Estimated by a model fitted to DFT

## monoclinic HfO2, I_O substitutional defect with a single H interstitial as its nearest neighbour
estimated HSE06 results
remark: shallow levels aren't counted
ε(+8/+6) above the valence band maximum: 0.13 eV

## θ-Al2O3, single C interstitial next to an interstitial Al atom
ML-HSE06 results
remark: shallow levels aren't counted
energy of the +4/+3 transition above the valence band top: 0.99 eV

## hexagonal GaN, C_Ga-Nb_Ga pair
ML-estimated HSE06 results
remark: shallow levels aren't counted
+2/+1 level relative to the VBM: 2.12 eV

## bixbyite In2O3, first-neighbour pair formed by the Sc_In substitutional defect and the Cu_In substitutional defect
ML-estimated HSE06 results
remark: shallow levels aren't counted
transition level above valence band (+1/0): 0.63 eV